Estimated by a model fitted to DFT

Within ML-estimated r2SCAN+rVV10, lithium niobite (0001) (P6_3/mmc)/zinc oxide (10-10) (P6_3mc) is found to have a work of separation of 1.55 J/m².
lanthanum oxysulfide (0001) (P-3m1)/silica(001) (I-42d) was studied in ML-estimated r2SCAN+rVV10, where its work of separation equals 2.33 J/m².
Within ML-estimated r2SCAN+rVV10, copper dialuminide (110) (I4/mcm)/AlGaAs2(001) (P-4m2) [zincblende (100)] (remark: this method failed a lab check: work of separation) is found to have a work of separation of 1.27 J/m².
gold(110) (Fm-3m)/rhodium(111) (Fm-3m) was studied in ML-estimated r2SCAN+rVV10, where its work of separation equals 3.06 J/m².
Within ML-estimated r2SCAN+rVV10, Ru4Si3(010) (Pnma)/Ni2In3(10-10) (P-3m1) is found to have a work of separation of 2.91 J/m².
Within ML-estimated r2SCAN+rVV10, rhodium(111) on molybdenum disilicide-structured tungsten disilicide (001) (remark: this method has passed no lab check, and failed one on pairs that react) is found to have a work of separation of 5.09 J/m².
Within ML-estimated r2SCAN+rVV10, I41/amd Sn(100) on R-3c InF3(01-12) (remark: this method failed a lab check: work of separation) is found to have a work of separation of 0.72 J/m².
Gd2BiO2(001) (I4/mmm)/platinum(II) sulfide (101) (P4_2/mmc) was studied in ML-estimated r2SCAN+rVV10 (remark: this method failed a lab check: work of separation), where its work of separation equals 3.01 J/m².